InAlAs (In content 87.5%)/InAlAs (In content 37.5%), (110) orientation, at the in-plane lattice constant of InAs0.6875P0.3125 by ML-HSE06 with spin–orbit coupling (remark: this method failed a lab check) → conduction band offset Ec(second layer) − Ec(first layer) 0.45 eV